Estimated by a model fitted to DFT

{"formula": "Hf0.5Zr0.5O2 in hafnia's polar orthorhombic form, with Hf and Zr in alternate (001) planes", "case": "B on Zr's site next to Mg on Hf's site", "xc": "ML-estimated HSE06", "remark": "shallow levels aren't counted", "transition level above valence band (0/-1) [eV]": 1.32}
{"formula": "rhombohedral LaAlO3", "case": "Mg at a site normally held by Al as a nearest neighbour of Be substituting for La", "xc": "ML-HSE06", "remark": "shallow levels aren't counted", "ε(0/-1) above the valence band maximum [eV]": 0.88}
{"formula": "2H-WSe2", "case": "substitutional P on the Se site next to Lu occupying one W site", "xc": "ML-predicted HSE06", "remark": "shallow levels aren't counted", "0/-1 level, VBM-referenced [eV]": 0.66}
{"formula": "baddeleyite-type HfO2", "case": "zirconium atom occupying a hafnium site beside bromine replacing an oxygen atom", "xc": "ML-estimated HSE06", "remark": "shallow levels aren't counted", "thermodynamic +1/0 level above the valence band [eV]": 5.01}
{"formula": "rutile (TiO2)", "case": "Si_Ti-Te_O pair", "xc": "ML-predicted HSE06", "remark": "shallow levels aren't counted", "thermodynamic charge transition level (+4/+2) from the valence band [eV]": 1.11}
{"formula": "wurtzite GaN", "case": "Re_Ga-Be_i pair", "xc": "estimated HSE06", "remark": "shallow levels aren't counted", "location of ε(+4/+3) above the valence band edge [eV]": 0.62}
{"formula": "hexagonal La2O3", "case": "O vacancy beside Ag in place of one La atom", "xc": "ML-HSE06", "remark": "shallow levels aren't counted", "transition level for -1/-2 relative to the VBM [eV]": 4.3}
{"formula": "InGaZnO4", "sg": "P2/m", "case": "Re atom occupying a Ga site paired with an Y atom occupying an In site, an ordered alloy", "xc": "ML-HSE06", "remark": "shallow levels aren't counted", "position of the +4/+3 level above the VBM [eV]": 1.24}